Surrogate-model predictions

| compound | symmetry | system | method | result |
|---|---|---|---|---|
| β-Ga2O3 | C2/m | Mg_Ga-N_i pair | estimated HSE06 | binding energy (positive if they attract) (Mg_Ga(-1) + N_i(+2) → Mg_Ga–N_i(+1)) 1.27 eV |
| monoclinic ZrO2 | P21/c | carbon on the zirconium site paired with magnesium at a zirconium site | ML-estimated HSE06 | binding energy when E_F lies at the host's own trapped hole's level 0.54 eV |
| zinc-blende ZnTe | - | titanium on the zinc site beside carbon in place of one zinc atom | estimated HSE06 | binding energy (attraction positive) for C_Zn(+2) + Ti_Zn(0) → C_Zn–Ti_Zn(+2) 0.34 eV |
| zinc-blende InP | - | As substituting for P paired with a Fe atom at an interstitial site | estimated HSE06 | binding energy (positive if they attract) (Fermi level at the valence band's top) 0.13 eV |
| wurtzite AlN | - | 1NN complex of C on the N sublattice with In occupying one Al site | ML-estimated HSE06 | equilibrium binding energy at the valence band's top 0.85 eV |
| wurtzite ZnO | - | gallium in place of one zinc atom next to magnesium in place of one zinc atom | ML-predicted HSE06 | binding energy (Fermi level at mid-gap) -0.02 eV |
| rutile SnO2 | P42/mnm | Be_Sn substitution beside an As atom occupying a Sn site | ML-estimated HSE06 | charge-neutral pair binding energy 2.59 eV |
| tetragonal SrTiO3 | - | Ca_Sr substitution next to a lithium atom at an interstitial site | ML-HSE06 | binding energy with the Fermi level at the conduction band's bottom -0.04 eV |
| monoclinic HfO2 | - | selenium at an oxygen site next to titanium on the hafnium site | surrogate HSE06 | binding energy (positive if they attract) (between neutral defects) 0.75 eV |
| zircon, ZrSiO4 | - | In at a Si site beside Cu on the Zr site | surrogate HSE06 | binding energy with pair and constituents neutral 1.11 eV |
| zinc-blende GaAs | - | complex of substitutional C on the As sublattice and a Mg atom occupying a Ga site | ML-predicted HSE06 | binding energy evaluated at the conduction band's bottom -0.15 eV |
| wurtzite GaN | P63mc | vacancy of Ga next to interstitial Cu | ML-predicted HSE06 | reaction energy gain for v_Ga(+1) + Cu_i(+1) → v_Ga–Cu_i(+2) 2.03 eV |
| 4H-SiC | P63mc | Ag on the Si site next to In on the Si site | surrogate HSE06 | binding energy (positive if they attract) (Ag_Si(0) + In_Si(0) → Ag_Si–In_Si(0)) 0.3 eV |
| 2H-MoS$_{2}$ | P6$_{3}$/mmc | beryllium in an interstitial position neighboring vanadium in an interstitial position | ML-predicted HSE06 | E$_{bind}$ for (Be$_{i}$-vanadium$_{i}$)$^{1+}$ formed from Be$_{i}^{0}$ + vanadium$_{i}^{1+}$ (isolated defects minus complex) 0.89 eV |
| InGaZnO4 | P2/m | interstitial Mn beside an extra, interstitial Li atom, an ordered alloy | estimated HSE06 | energy gain upon Li_i(+1) + Mn_i(+4) → Li_i–Mn_i(+5) -1.14 eV |
| rock-salt MgO | - | Na-on-Mg substitution adjacent to Cl at an interstitial site | estimated HSE06 | complex binding energy, Na_Mg(0) + Cl_i(+1) → Na_Mg–Cl_i(+1) 0.69 eV |
| rutile GeO2 | - | Ga_Ge-Y_Ge complex | ML-HSE06 | binding energy (positive if they attract) (Ga_Ge(0) + Y_Ge(+1) → Ga_Ge–Y_Ge(+1)) 0.76 eV |
| zinc-blende ZnS | - | Na on the Zn site beside Ge replacing a Zn atom | estimated HSE06 | complex binding energy, Ge_Zn(0) + Na_Zn(-1) → Ge_Zn–Na_Zn(-1) 0.21 eV |
| corundum (Al2O3) | - | first-neighbour pair formed by the P_Al substitutional defect and one Ga atom in place of a host Al atom | ML-HSE06 | reaction energy gain for Ga_Al(0) + P_Al(+2) → Ga_Al–P_Al(+2) 0.07 eV |
| cubic Y2O3 | Ia-3 | nearest-neighbor pair of a Cu atom at an interstitial site and Ca on the Y site | ML-predicted HSE06 | reaction energy gain for Ca_Y(0) + Cu_i(+2) → Ca_Y–Cu_i(+2) 0.97 eV |
| rhombohedral LaAlO3 | R-3c | P-on-Al substitution as a nearest neighbour of the C-on-La substitution | estimated HSE06 | pair binding energy at total charge +1 1.19 eV |
| bixbyite In2O3 | - | Zr substituting for In beside Lu replacing an In atom | ML-predicted HSE06 | charge-neutral pair binding energy 0.06 eV |
| silicon | - | nearest-neighbour configuration of Ag at a site normally held by Si and the Pd_Si substitutional defect | ML-estimated HSE06 | binding energy (positive if they attract) (between neutral defects) 1.58 eV |
| h-BN | P63/mmc | boron substituting for nitrogen next to tin in place of one boron atom | ML-HSE06 | binding energy (positive if they attract) (B_N(-2) + Sn_B(-1) → B_N–Sn_B(-3)) 0.62 eV |